Approximate values from a learned model for known or invented materials:

ML-r2SCAN+rVV10 with HSE06 band edges gives a V(Se) center in GeSe2 in P-3m1 (remark: further charges may be stable) an E(+/0) - E_VBM of 0.65 eV.